# Predictions of a model fitted to DFT for possibly hypothetical materials (not first-principles results)

At the ML-r2SCAN and r2SCAN+rVV10 level, SnBrCl in #62 shows a static dielectric constant ε0 of 41.0.
According to ML-r2SCANh, Ba₉Hf₂Zr₄S₂₁ in #15 has a static dielectric constant ε0 of 35.7.
According to ML-DFT-r2SCAN, Mg₁₆Cr₇PN₂₄ in #6 has a static dielectric constant ε0 of 12.9.
At the ML-r2SCAN and r2SCAN+rVV10 level, LaBi₃Se₆ in #11 shows a static dielectric constant ε0 of 33.1.
At the ML-r2SCAN and r2SCAN+rVV10 level, BaSc₂S₄ in #62 shows a static dielectric constant ε0 of 16.3.
According to ML-DFT-r2SCAN, Ca₂P₆O₁₇ in #4 has a static dielectric constant ε0 of 6.05.
At the ML-DFT-r2SCAN level, Ag₂CdGeTeS₃ in #8 shows a static dielectric constant ε0 of 11.1.
At the ML-r2SCAN+U and PBEsol+U level, Y₂Zn₉Sn₃GePbO₂₂ in #15 shows a static dielectric constant ε0 of 13.5.
At the ML-DFT-r2SCAN level, ordered BaIn₁.₅Al₀.₅O₄ in #12 shows a static dielectric constant ε0 of 14.1.
At the ML-r2SCANh level, BaAsO3 in C2/c shows a static dielectric constant ε0 of 8.1.
At the ML-DFT-r2SCAN level, ordered K₁.₅Li₀.₅Mg₂GaP₃O₁₂ in #5 shows a static dielectric constant ε0 of 7.8.
At the ML-DFT-r2SCAN level, Mg₂Al₂Ti₅O₁₅ in #12 shows a static dielectric constant ε0 of 28.7.
According to ML-r2SCAN+U and HSE06, Ac₂Al₃Cr₁₂NiS₂₄ in #12 has a static dielectric constant ε0 of 13.9.
According to ML-r2SCAN and r2SCAN+rVV10, InBiTe₂SeS in #2 has a static dielectric constant ε0 of 34.5.
According to ML-DFT-HSE06, Lu₃Ta₂Sn₃Au₂Br₃O₁₇ in #2 has a static dielectric constant ε0 of 14.2.
According to ML-r2SCAN and r2SCAN+rVV10, Al5As3S3 in Pmm2 has a static dielectric constant ε0 of 8.7.